Estimates for ideal, clean interfaces

Compound & Functional & Remark & Result \\
\hline
P6/mmm SrPd$_{5}$(10-10) on a F-43m SiC(100) substrate & ML-estimated r2SCAN+rVV10 & this method failed a lab check: work of separation & work of interfacial separation 4.77 J/m^2 \\
scheelite-structured CaWO$_{4}$(001)/Sr(001) interface & ML-estimated r2SCAN+rVV10 & this method failed a lab check: a work of adhesion's change between two substrates & work of separation (WoS) 0.96 J/m^2 \\
R-3m Ba3P2O8(0001) on P4/nmm LaSF(001) & ML-estimated r2SCAN+rVV10 & - & work of interfacial separation 0.3 J/m^2 \\
P4$_{1}$32 Ta$_{3}$Al$_{2}$C(110) on a Pm-3m Ni$_{3}$Si(110) substrate & ML-estimated r2SCAN+rVV10 & - & work of interfacial separation 5.39 J/m^2 \\
Fm-3m Pt(110) on a P-6m2 TaN(10-11) substrate & ML-estimated r2SCAN+rVV10 & - & work of interfacial separation 5.32 J/m^2 \\
Fm-3m Co$_{2}$MnAl(111) on a P6$_{3}$/mmc NiSb(0001) substrate & ML-estimated r2SCAN+rVV10 & - & work of interfacial separation 4.83 J/m^2 \\
P4/nmm HfSiS(001) on a Pnma Ca$_{2}$Si(001) substrate & ML-estimated r2SCAN+rVV10 & this method failed a lab check: work of separation & work of interfacial separation 0.79 J/m^2 \\
Fd-3m HfW2(111) on Im-3m Ta(110) & ML-estimated r2SCAN+rVV10 & - & work of interfacial separation 6.12 J/m^2 \\
Im-3m Fe(110) on a Fd-3m Si(100) substrate & ML-estimated r2SCAN+rVV10 & this method failed a lab check: work of separation & work of interfacial separation 3.39 J/m^2 \\
Rh(001) on PtSi(011) (MnP structure) & ML-estimated r2SCAN+rVV10 & this method has passed no lab check, and failed one on pairs that react & work of separation (WoS) 4.25 J/m^2 \\
Cmcm ScSi(010) on R-3m RbYS2(10-14) & ML-estimated r2SCAN+rVV10 & this method failed a lab check: work of separation & work of interfacial separation 0.99 J/m^2 \\
Fm-3m RbI(110) on an Ama2 Sr$_{2}$GeSe$_{4}$(010) substrate & ML-estimated r2SCAN+rVV10 & - & work of interfacial separation 0.38 J/m^2 \\
C40-structured VSi$_{2}$(0001)/CuPd(110) interface & ML-estimated r2SCAN+rVV10 & this method has passed no lab check, and failed one on pairs that react & work of separation (WoS) 3.86 J/m^2 \\
I4/mcm Ta5Si3(110) on F-43m ZrCoBi(110) & ML-estimated r2SCAN+rVV10 & this method failed a lab check: work of separation & work of interfacial separation 3.11 J/m^2 \\
Pm-3m HfIr$_{3}$(111) on a Fd-3m ZnAl$_{2}$O$_{4}$(111) substrate & ML-estimated r2SCAN+rVV10 & this method failed a lab check: work of separation & work of interfacial separation 3.48 J/m^2 \\
R-3c GaF$_{3}$(0001) on a Fm-3m PbS(111) substrate & ML-estimated r2SCAN+rVV10 & - & work of interfacial separation 0.72 J/m^2 \\
Cmcm HfTe5(021) on P-6m2 WC(10-11) & ML-estimated r2SCAN+rVV10 & - & work of interfacial separation 2.06 J/m^2 \\